According to ML-r2SCAN meta-GGA, Rh₅Mg₂Si₄ (space group Fmmm) has a plasma frequency of 3.92 eV.

According to ML-r2SCAN meta-GGA, Cr₃GeN (space group P4̄2₁m) has a plasma frequency of 2.06 eV.

At the ML-r2SCAN meta-GGA level, La2Ag9Mo (space group P4/mmm) shows a plasma frequency of 3.19 eV.

At the ML-r2SCAN meta-GGA level, Mg14NbBi (space group P-6m2) shows a plasma frequency of 3.60 eV.

According to ML-r2SCAN meta-GGA, Ni3AgTe2Pd5Rh2 (space group C2/m) has a plasma frequency of 3.10 eV.

At the ML-r²SCAN+U level, InZn₃O₄ (space group I4̄2m) shows a plasma frequency of 3.17 eV.

According to ML-r2SCAN meta-GGA, AgCu₃Sc₈ (space group P4/mmm) has a plasma frequency of 2.98 eV.

At the ML-r2SCAN meta-GGA level, Cu₈Si₄IrPt₂Rh (space group P6̄m2) shows a plasma frequency of 4.86 eV.